At the ML-HSE06 level, Ho2Sc2AlSb3Pd4 [Cmce] (remark: 4f levels left out) shows a predicted electronic band gap of 0.0 eV.
At the ML-HSE06 level, Rb4Th2OCl10 [I4/mmm] shows a predicted electronic band gap of 5.9 eV.
At the ML-HSEsol level, CsPa3O6 [P21] shows a predicted electronic band gap of 0.5 eV.
At the ML-HSE06 level, Eu2ZnO2BrCl [I4mm] shows a predicted electronic band gap of 1.8 eV.
At the ML-HSE06 level, VSbTeMo2O14 [Cm] shows a predicted electronic band gap of 3.2 eV.
According to ML-HSE06, Ba2LaGeSe5 [Cmc21] has a predicted electronic band gap of 0.0 eV.
At the ML-HSE06 level, SrLa(O2)2F [P1] shows a predicted electronic band gap of 5.1 eV.
At the ML-HSE06 level, Li2BeSiSeS3 [Pc] shows a predicted electronic band gap of 4.3 eV.
At the ML-HSE06 level, K4Sr2HfTiTe8 [C2/c] shows a predicted electronic band gap of 1.3 eV.
According to ML-HSE06, Mn2TcO6 [P-31m] has a predicted electronic band gap of 1.2 eV.
According to ML-HSE06, Na4WO5 [P21/c] has a predicted electronic band gap of 5.0 eV.
According to ML-HSE06, InY3N4 [P63mc] has a predicted electronic band gap of 2.1 eV.
At the ML-HSE06 level, Cs2PuO2F4 [C2/m] shows a predicted electronic band gap of 3.8 eV.
According to ML-HSE06, PbTcO4Br [C2/m] has a predicted electronic band gap of 2.7 eV.
According to ML-HSE06, Pb(CO3)2 [R-3] has a predicted electronic band gap of 2.8 eV.
According to ML-G0W0 with spin-orbit coupling, LiY2CuSe4 [Pmn21] has a predicted electronic band gap of 2.4 eV.